Formula; Space group; Case; Method; Remark; Result
Pd; I41/amd, no. 141; isolated Mo solute atom; ML-r²SCAN; -; solution enthalpy referenced to the pure solute element -0.79 eV
RbSmSiS4(001) surface; P212121, no. 19; from the bulk band edges; ML-r2SCAN+rVV10; 4f levels left out; valence band maximum below the vacuum level 4.23 eV
BaNiN3; C2, no. 5; -; ML-r²SCAN; -; isotropic average of the lattice thermal conductivity tensor at 300 K without isotopic disorder (phonon Boltzmann equation, r2SCAN meta-GGA) 1.91 W/(m K)
BeGeSbP; Cc; Hg on Ge's site; an ML model of the study of a defect (r2SCAN, against HSE06's band edges); further charges may be stable; defect formation energy at mid-gap under the most favorable growth conditions 1.26 eV
NiAgW4O12; P-1; W and Ni on each other's sites, charge: 0; ML-r²SCAN; -; formation energy of a close antisite pair 1.85 eV
monoclinic arsenic telluride (100)/cubic niobium carbide (100); -; -; ML-r2SCAN+rVV10; this method failed a lab check; W_sep 0.61 J m-2
LiLaGe; P63mc, no. 186; -; ML-r²SCAN; -; formation energy from the elements -0.77 eV per atom
Cd0.5625Zn0.4375Se/GaSb0.8125As0.1875 interface, (001) orientation, at the in-plane lattice constant of In0.375Al0.625As; -; -; ML-HSE06 + spin-orbit coupling; this method failed a lab check; valence band discontinuity ΔEv (positive if higher in Zn0.4375Cd0.5625Se) -1.56 eV
Pt3Sn2(130) surface; Cmcm, no. 63; -; an ML model of the study of adsorption in HSE06+D4 (starting from r2SCAN's structures); -; E_ads of COOH (HSE06+D4) -1.04 eV
GeO2(111) surface; Fd-3m, no. 227; -; ML-r²SCAN; -; valence band maximum below the vacuum level 7.61 eV
La3HfN4; C2/c, no. 15; -; ML-r²SCAN; -; predicted band gap Eg 0.00 eV
amorphous phosphorus zirconium oxynitride (P0.82Zr0.18O1.969N0.294); -; -; ML-r2SCAN with HSE06's shift; "a learned potential made the glass; this method failed a lab check"; predicted E_Tauc 5.09 eV
Li7NbO6; R3; neutral Li vacancy, Li-rich; ML-r²SCAN; -; E_f 4.22 eV
amorphous Te62Zr38 oxide; -; -; ML-r2SCAN+rVV10; a learned potential made the glass; mass density 5.28 g cm⁻³
C8H6N6NiZn; C2/c, no. 15; -; ML-r2SCAN+rVV10; -; hole effective mass 7.9 m0
Rb2NaBiF6; Fd-3m, no. 227; -; ML-r²SCAN; -; electron effective mass 1.99 m0
La2LuMg4Zn2Ag9O18(001) surface; P-1, no. 2; -; ML-r²SCAN; -; E_vac − EF 5.28 eV
TiCu on BP(110); -; -; ML-r²SCAN; -; γ_int 0.27 J m-2
Ta2O5; C2/m; (201) surface; ML-RPBE; -; oxygen adsorption energy calculated with the RPBE functional 2.70 eV
Pd8Mg2Sb(51-1) surface; C2/m, no. 12; -; ML-RPBE; -; adsorption energy of OH calculated with the RPBE functional 0.12 eV
amorphous Si17Se16S67; -; -; ML-HSE06; a learned potential made the glass; predicted bandgap without tail states 3.16 eV
Sr8AlSn2Sb9; Fmmm, no. 69; -; ML-r2SCAN+rVV10; -; predicted band gap Eg 0.08 eV
Y4GaSbTe2; P2/m; -; ML-r2SCAN+rVV10; -; B0 62 GPa
Ti4CoIn3(001) surface; P4/mmm, no. 123; -; ML-r²SCAN; -; surface energy σ 1.50 J m-2
ordered BeGe0.5Si0.5P2; I-4, no. 82; -; ML-HSE06; -; high-frequency relative permittivity 8.8
Tl2Ga4Se9; P4/m, no. 83; -; ML-HSE06; -; predicted band gap Eg 1.73 eV
ZnGa3O8; Cm; -; ML-PBEsol+U; -; high-frequency relative permittivity 4.54
NiVTe2(010) surface; Pmna, no. 53; -; ML-r2SCAN+rVV10; -; surface energy σ 0.20 J m-2
Mg14PbBi; P-6m2, no. 187; -; ML-r²SCAN; -; modulus of elasticity in shear 16.2 GPa
KLiMgSiS4; Pca21, no. 29; -; ML-r2SCAN+rVV10; -; predicted band gap Eg 3.88 eV
ML WSSe (S side down)/HfSiS; -; -; ML-r2SCAN+rVV10; -; unrelaxed interfacial cleavage energy 0.29 J m-2
amorphous Si-C (29 at.% C, balance Si, 2.131 g/cc); -; -; ML-r2SCAN+rVV10; a learned potential made the glass; formation energy per atom 0.37 eV per atom